Predictions of a model fitted to DFT for real and hypothetical materials.

cubic TaC(100)/double perovskite Ca₃WO₆(010) was studied in ML-r2SCAN+rVV10 with HSE06 band edges (remark: this method failed a lab check), where its electron barrier equals 0.53 eV.